Estimated by a model fitted to DFT

Calculations on the AlGaAs2 (100) (P-4m2) [zincblende (110)]/CaHBr (001) (P4/nmm) interface with ML-predicted r2SCAN+rVV10 yield an interfacial work of separation of 0.22 J/m². With ML-predicted r2SCAN+rVV10, we obtain for Cmcm TaB(111) on Fm-3m LiCl(100) (remark: this method failed a lab check: work of separation) an interfacial work of separation of 0.66 J/m². Calculations on the MoO2 (001) (P42/mnm)/MgPd (100) (Pm-3m) interface with ML-predicted r2SCAN+rVV10 yield an interfacial work of separation of 2.15 J/m². Calculations on the TiH2 (101) (I4/mmm)/TaIr3 (100) (Pm-3m) interface with ML-predicted r2SCAN+rVV10 yield an interfacial work of separation of 4.35 J/m². With ML-predicted r2SCAN+rVV10, we obtain for the ScB12 (111) (Fm-3m)/PtTe (0001) (R-3m) interface an interfacial work of separation of 1.15 J/m². With ML-predicted r2SCAN+rVV10, we obtain for the W (111) (Pm-3n)/Ac2O3 (0001) (P-3m1) interface (remark: this method failed a lab check: work of separation) an interfacial work of separation of 2.8 J/m². With ML-predicted r2SCAN+rVV10, we obtain for Im-3m Na(100) on Fm-3m Cu(100) an interfacial work of separation of 1.16 J/m². Calculations on the Mo (110) (Im-3m)/ScPt (110) (Pm-3m) interface with ML-predicted r2SCAN+rVV10 yield an interfacial work of separation of 3.49 J/m². Calculations on Cmc21 HfGeTe4(010) on I-42d ZnSnP2(110) with ML-predicted r2SCAN+rVV10 yield an interfacial work of separation of 0.38 J/m². Calculations on the ZrPtGe (100) (Pnma)/LaRh2 (100) (Fd-3m) interface with ML-predicted r2SCAN+rVV10 yield an interfacial work of separation of 3.71 J/m². Calculations on the Co (110) (Fm-3m)/LaSn3 (110) (Pm-3m) interface with ML-predicted r2SCAN+rVV10 yield an interfacial work of separation of 3.08 J/m². With ML-predicted r2SCAN+rVV10, we obtain for the PtSb (10-10) (P63/mmc)/Mg (0001) (P63/mmc) interface an interfacial work of separation of 1.44 J/m².